Estimates from a network trained on simulations

With ML-r²SCAN+rVV10 with HSE06 band edges, we obtain for W(110) on Sr2TiO4(001) (K2NiF4 structure) an Ec − EF at the interface of -0.19 eV.

Calculations on Tl(0001) on CaTiO3(001) (orthorhombic perovskite structure) with ML-r²SCAN+rVV10 with HSE06 band edges yield an Ec − EF at the interface of 0.26 eV.

With ML-r²SCAN+rVV10 with HSE06 band edges, we obtain for iridium (111) on top of yttrium fluoride (111) (β-YF3 type) an Ec − EF at the interface of 4.87 eV.

Calculations on copper (001) on top of YLF (101) (scheelite type) with ML-r²SCAN+rVV10 with HSE06 band edges yield an Ec − EF at the interface of 4.00 eV.